Approximate values from a learned model for real and hypothetical materials (not first-principles results):

MgO6PdY2 (space group #148) (300 K) was studied in ML-r2SCAN meta-GGA, where its phonon frequency below which 50% of the heat is carried equals 104 cm-1.

Al6O12SSr4 (space group #217) (300 K) was studied in ML-r2SCAN meta-GGA, where its phonon frequency below which 50% of the heat is carried equals 98 cm-1.

Li2O4Rb2V (space group #2) (300 K) was studied in ML-r2SCAN meta-GGA, where its phonon frequency below which 50% of the heat is carried equals 43.1 cm-1.

Within ML-r2SCAN+U, K2N4NiO12 (space group #9) (300 K) is found to have a phonon frequency below which 50% of the heat is carried of 37.2 cm-1.

K2TaHS2O10 (space group P-1) (at 300 K) was studied in ML-r2SCAN meta-GGA, where its phonon frequency below which 50% of the heat is carried equals 41.1 cm-1.

Within ML-r2SCAN meta-GGA, ordered Sr0.5Ca0.5HTaO4 (space group #14) (300 K) is found to have a phonon frequency below which 50% of the heat is carried of 47.8 cm-1.

Within ML-r2SCAN+rVV10, O6Pd2Si (space group #12) (300 K) is found to have a phonon frequency below which 50% of the heat is carried of 109 cm-1.

Within ML-r2SCAN+U, F2FeO2Rh (space group #15) (300 K) is found to have a phonon frequency below which 50% of the heat is carried of 82.0 cm-1.

Within ML-r2SCAN+rVV10, BP2Rb3 (space group #15) (300 K) is found to have a phonon frequency below which 50% of the heat is carried of 27.2 cm-1.

BaPdH4 (space group Immm) (at 300 K) was studied in ML-r2SCAN meta-GGA, where its phonon frequency below which 50% of the heat is carried equals 52.7 cm-1.

Within ML-r2SCAN+rVV10, ordered MgSe0.2S0.8 (space group #160) (300 K) is found to have a phonon frequency below which 50% of the heat is carried of 83.4 cm-1.

Within ML-r2SCAN+rVV10, Al2MnS3Te (space group #1) (300 K) is found to have a phonon frequency below which 50% of the heat is carried of 38.6 cm-1.